Task: estimate the ML-r2SCAN with HSE06's shift result for glassy tantalum hafnium silicon oxide (Ta₀.₅₄Hf₀.₂₄Si₀.₂₂O₂.₂₇) (remark: a learned potential made the glass; this method failed a lab check).
Answer: estimated Tauc gap 4.9 eV

Task: estimate the ML-r2SCAN+rVV10 with HSE06 band edges result for S vacancy in TlYSeS (space group R3) (in the growth that favours it most) (remark: further charges may be stable).
Answer: formation energy with Fermi level in mid gap 2.6 eV